| Compound | Space group | System | Method | Remark | Result |
|---|---|---|---|---|---|
| K4Zn9Te3AuClO7 | P21/c, No. 14 | - | ML-r2SCAN | - | ion-clamped dielectric constant 4.46 |
| RhSi(100) on top of monoclinic HfO2(11-1) | - | - | ML-r2SCAN+rVV10 | this method failed a lab check | work per unit area to separate the interface into two free surfaces 1.18 J/m² |
| TiGe4O10 | Pnnm, No. 58 | - | ML-HSE06 | - | predicted band gap E_g 3.74 eV |
| ScRh3(110) on top of CaS(100) | - | - | ML-r2SCAN+rVV10 with HSE06 band edges | this method failed a lab check | n-type Schottky barrier height 0.92 eV |
| CaSrTi2O6 | I4mm, No. 107 | - | ML-HSE06 | - | ion-clamped dielectric constant 4.92 |
| BaNd2Se4 | Pnma, No. 62 | - | ML-HSE06 | - | ion-clamped dielectric constant 6.14 |
| (001)-oriented Sc4Pd5Ag surface | P4/mmm, No. 123 | - | ML-r2SCAN | - | surface energy σ 1.31 J/m² |
| NaAsH | P1, No. 1 | - | ML-HSE06 | - | predicted band gap E_g 1.66 eV |
| Ti3VSb2C6O3 | P3m1, No. 156 | - | ML-r2SCAN | - | shear elastic modulus 50 GPa |
| Sr2ZnRhO6 | P21/c | - | ML-PBEsol+U | - | static dielectric constant 33.7 |
| Cs2MgV6NiO18 | P21 | - | ML-PBEsol | - | predicted band gap E_g 1.21 eV |
| B0.9Al0.1O0.91N0.39 deposited on GaN | - | - | ML-r2SCAN with hybrid band edges | a learned potential made the glass; this method failed a lab check | electron injection barrier 4.14 eV |
| glassy HfAlOxNy (Hf:Al = 66:34, O:N = 83:17) | - | - | ML-r2SCAN+rVV10 | a learned potential made the glass | E_form -3.20 eV per atom |
| amorphous H31Al62N7 at 2.091 g/cm³ | - | - | ML-r2SCAN+rVV10 | a learned potential made the glass | E_form -0.08 eV per atom |
| GaAlTeS | R3m | - | ML-HSE06 | - | predicted band gap E_g 1.34 eV |
| CsTaGe2Se5S2 | C2, No. 5 | - | ML-r2SCAN+rVV10 | - | effective mass of electrons 0.98 m_e |
| Al0.75Ga0.25As0.3125P0.5625Sb0.125/AlAs0.5625P0.4375 on Si0.5Ge0.5(001) | - | - | ML-HSE06 with spin–orbit coupling | this method failed a lab check | hole barrier from the first layer into the second layer 0.40 eV |
| AlTiV2O6 | R3, No. 146 | - | ML-r2SCAN+U | without LO-TO splitting | maximum zone-center phonon frequency (no LO-TO splitting) 683 cm⁻¹ |
| Ca2LaNbO6 | R3 | - | ML-r2SCAN | - | effective hole mass 5.4 m_e |
| MoMnPt6 | P4/mmm, No. 123 | - | ML-r2SCAN | - | bulk elastic modulus 251 GPa |
| dihafnium silicide (Hf2Si) | Cmc21, No. 36 | - | ML-r2SCAN | - | resistivity ρ at 300 K 30.0 micro-ohm cm |
| amorphous Hf0.8Be0.2O1.8 on GaAs | - | - | ML-r2SCAN with hybrid band edges | a learned potential made the glass; this method failed a lab check | electron injection barrier 2.22 eV |
| Cd4Te3Se | R3m, No. 160 | carriers: both | ML-HSE06 with spin-orbit coupling where it matters, over all directions | - | effective mass of electrons 0.111 m_e |
| Ba2FeCrO5 | P-6m2, No. 187 | - | ML-r2SCAN | - | bulk elastic modulus 122 GPa |
| Ti3Al(0001) on top of AlInAs2(112) [zincblende (110)] | - | - | ML-r2SCAN+rVV10 | this method failed a lab check | work per unit area to separate the interface into two free surfaces 2.38 J/m² |
| (110)-oriented Mg3TeSe2 surface | Cmc21, No. 36 | from the bulk band edges | ML-r2SCAN | - | VBM depth below vacuum 6.40 eV |
| Na5MnOF5 | R3m, No. 160 | - | ML-r2SCAN+U | - | predicted band gap E_g 2.06 eV |
| crystalline AlW/Al2O3 | - | - | ML-r2SCAN | a learned potential made the glass; this method failed a lab check | effective work function (EWF) 3.88 eV |
| nickel(III) phosphate (NiPO4) | P21/c, No. 14 | (10-1) slab, from the bulk band edges | ML-HSE06 | - | VBM depth below vacuum 9.27 eV |
| CrRh5 | P-62m, No. 189 | - | ML-r2SCAN | - | bulk elastic modulus 248 GPa |
| tellurium (Te) | P3121, No. 152 | Cu_i defect | ML-HSE06 | further charges may be stable | (+1/0) level relative to the valence band maximum 0.62 eV |
| β-AlGa0.5In0.5O3/β-In0.5Al1.5O3 heterojunction, strained to β-Al0.75Ga1.25O3 (010) | - | - | an ML model of a dielectric-dependent hybrid with spin–orbit coupling | this method failed a lab check | electron barrier from the first layer into the second layer 0.84 eV |